Machine-learning estimates, not calculations

Crystal  System  Functional  Remark  Transition level (4+/2+) above Ev [eV]
β-gallium oxide  Si_O–Cr_i center  surrogate hybrid DFT (HSE06)  shallow levels aren't counted  1.71